K in Ni at 400 K by ML-r2SCAN meta-GGA -> segregation free energy at grain boundaries (ΔF_seg) -2.03 eV
Ba in Cu at 700 K by ML-r2SCAN meta-GGA -> segregation free energy at grain boundaries (ΔF_seg) -2.29 eV
I in W at 450 K by ML-r2SCAN meta-GGA -> segregation free energy at grain boundaries (ΔF_seg) -2.38 eV
Al with W in solid solution (400 K) by ML-r2SCAN meta-GGA -> segregation free energy at grain boundaries (ΔF_seg) -0.37 eV
Ni with N in solid solution (400 K) by ML-r2SCAN meta-GGA -> segregation free energy at grain boundaries (ΔF_seg) -0.93 eV
Ni with Cd in solid solution (700 K) by ML-r2SCAN meta-GGA -> segregation free energy at grain boundaries (ΔF_seg) -0.72 eV
Al with Te in solid solution (650 K) by ML-r2SCAN meta-GGA -> segregation free energy at grain boundaries (ΔF_seg) -1.08 eV
Al with O in solid solution (900 K) by ML-r2SCAN meta-GGA -> segregation free energy at grain boundaries (ΔF_seg) -0.29 eV
Ir with C in solid solution (600 K) by ML-r2SCAN meta-GGA -> segregation free energy at grain boundaries (ΔF_seg) -1.21 eV
W with Tl in solid solution (700 K) by ML-r2SCAN meta-GGA -> segregation free energy at grain boundaries (ΔF_seg) -1.87 eV
Ag with Sr in solid solution (500 K) by ML-r2SCAN meta-GGA -> segregation free energy at grain boundaries (ΔF_seg) -0.94 eV
Mo with Bi in solid solution (750 K) by ML-r2SCAN meta-GGA -> segregation free energy at grain boundaries (ΔF_seg) -1.61 eV
Cu with N in solid solution (700 K) by ML-r2SCAN meta-GGA -> segregation free energy at grain boundaries (ΔF_seg) -0.59 eV
Al with S in solid solution (800 K) by ML-r2SCAN meta-GGA -> segregation free energy at grain boundaries (ΔF_seg) -1.03 eV
Zr in Pt at 600 K by ML-r2SCAN meta-GGA -> segregation free energy at grain boundaries (ΔF_seg) -0.18 eV
Ag with Li in solid solution (800 K) by ML-r2SCAN meta-GGA -> segregation free energy at grain boundaries (ΔF_seg) -0.09 eV
Al with Ir in solid solution (700 K) by ML-r2SCAN meta-GGA -> segregation free energy at grain boundaries (ΔF_seg) -0.62 eV
Ta with Cl in solid solution (600 K) by ML-r2SCAN meta-GGA -> segregation free energy at grain boundaries (ΔF_seg) -1.94 eV
F in Cu at 700 K by ML-r2SCAN meta-GGA -> segregation free energy at grain boundaries (ΔF_seg) -0.92 eV
Cu with Au in solid solution (550 K) by ML-r2SCAN meta-GGA -> segregation free energy at grain boundaries (ΔF_seg) -0.33 eV
Pd with Al in solid solution (400 K) by ML-r2SCAN meta-GGA -> segregation free energy at grain boundaries (ΔF_seg) -0.18 eV
Ni with Mn in solid solution (500 K) by ML-r2SCAN meta-GGA -> segregation free energy at grain boundaries (ΔF_seg) -0.22 eV
In in Ti at 500 K by ML-r2SCAN meta-GGA -> segregation free energy at grain boundaries (ΔF_seg) -0.24 eV
Tl in Ag at 850 K by ML-r2SCAN meta-GGA -> segregation free energy at grain boundaries (ΔF_seg) -0.23 eV
Rh with In in solid solution (700 K) by ML-r2SCAN meta-GGA -> segregation free energy at grain boundaries (ΔF_seg) -0.53 eV
Al with Br in solid solution (450 K) by ML-r2SCAN meta-GGA -> segregation free energy at grain boundaries (ΔF_seg) -1.65 eV
Tl in Ti at 800 K by ML-r2SCAN meta-GGA -> segregation free energy at grain boundaries (ΔF_seg) -0.33 eV
Ru with As in solid solution (400 K) by ML-r2SCAN meta-GGA -> segregation free energy at grain boundaries (ΔF_seg) -0.98 eV
Ta with I in solid solution (600 K) by ML-r2SCAN meta-GGA -> segregation free energy at grain boundaries (ΔF_seg) -1.24 eV
Rh with Ga in solid solution (800 K) by ML-r2SCAN meta-GGA -> segregation free energy at grain boundaries (ΔF_seg) -0.32 eV
Ti with H in solid solution (550 K) by ML-r2SCAN meta-GGA -> segregation free energy at grain boundaries (ΔF_seg) 0.01 eV
Al with Sn in solid solution (450 K) by ML-r2SCAN meta-GGA -> segregation free energy at grain boundaries (ΔF_seg) -0.67 eV